Throughout this document, values are a machine-learned model's estimates of what the named functional would produce, not calculations or measurements. Some random noise has been added.

Method: ML-predicted HSE; property: association energy for neutral defects (positive means attraction); structure: Br on Se's site next to Re on W's site in 2H-WSe2 (P63/mmc); value: 1.04 eV.
The ML-predicted r²SCAN data give the segregation energy (energy change on moving the dopant from inside the semiconductor to its most stable interface site) for the magnesium-on-Ge substitution located at the Ge(110)/LaCu2 boundary (remark: an idealized interface) as about -1.8 eV.
We report the ML-predicted r²SCAN segregation energy for nickel at an interstitial site sitting between the TiOs film and the Si(111) surface (remark: an idealized interface) as -2.3 eV.
With the ML-predicted HSE functional, the complex binding energy (neutral pair from neutral constituents, isolated defects minus complex) for the C–O complex (C_F–O_F) in fluorite calcium difluoride works out to 4.7 eV.
Here the binding energy (neutral pair from neutral constituents, positive if bound) for the gallium–nitrogen complex (Ga(Ti)–N(O)) in anatase TiO2 is given by ML-predicted HSE as 0.2 eV.
Question: For TaSi2(11-21) coated with CuZn(110), with 0.40 ML of carbon at the boundary (remark: not checked against measurements), what is the interfacial work of separation in ML-predicted r²SCAN? Answer: 1.97 J/m^2.
Based on ML-predicted r2SCAN+rVV10, the work of separation (relaxed, with the impurity staying on whichever surface gives the lower energy) for Ga(010) deposited over a sheet density of 7.8e14 boron atoms per cm² on NiSi2(110) (remark: this method has passed no lab check, and failed one on pairs that react) is estimated at 2.0 J/m^2.
The table lists the ML-predicted r²SCAN best-site segregation energy for the Zn/SiGe(110) interface with antimony at a site normally held by Si (remark: an idealized interface) as about -0.6 eV.
For the relaxed work of separation (cost per unit area of detaching the film, with the impurity on the more favourable face) for the W(110)/NaF(001) boundary decorated with 3.6 chlorine atoms per square nanometre (remark: this method failed a lab check: a work of adhesion's change between two substrates), the ML-predicted r2SCAN+rVV10 value is 0.44 J/m^2.
Using ML-predicted HSE, we find that the association energy (neutral defects, positive if bound) for O on Si's site next to interstitial Ni in zinc-blende SiGe (F-43m, an ordered alloy) is 1.5 eV.
Here the interstitial-to-cluster binding energy for molybdenum at an interstitial site held at a single N2V defect in diamond cubic elemental silicon (remark: all defects neutral) is given by ML-predicted HSE as about 1.9 eV.
The pairing energy for neutral pair from neutral constituents (positive means attraction) for a vanadium substitutional paired with a Si vacancy in diamond cubic Si, according to ML-predicted HSE, is about 2.6 eV.
The ML-predicted r²SCAN functional places the segregation energy (energy change on moving the dopant from inside the semiconductor to its most stable interface site) for gold at an interstitial site at the interface of SiGe(001) with an overlayer of ZrVSi (remark: an idealized interface) at -1.6 eV.
Result for the (Ti_i + Fe_i) complex in cubic yttria (Ia-3), ML-predicted HSE level, binding energy for neutral pair from neutral constituents (isolated defects minus complex): about 1.6 eV.
For reference, the ML-predicted HSE interstitial detachment energy (cost of moving the added interstitial far from the cluster, all species neutral) for an interstitial gold atom attached to the Al4V complex in α-germanium is 4.47 eV.
With exchange and correlation described by ML-predicted HSE, the binding energy Eb (neutral defects, energy cost of separating the pair) for Cu on Ce's site next to P on O's site in ceria (CeO2) (Fm-3m) is about 4.99 eV.
At the ML-predicted HSE level, the pair binding energy for neutral pair from neutral constituents (positive means attraction) for In on Si's site next to interstitial Zn in zinc-blende SiGe (F-43m, an ordered alloy) is about 0.9 eV.
Q: What is the ML-predicted HSE Eb for neutral defects (energy cost of separating the pair) for a F_i-Br_O pair in theta-aluminium oxide? A: 4.0 eV.
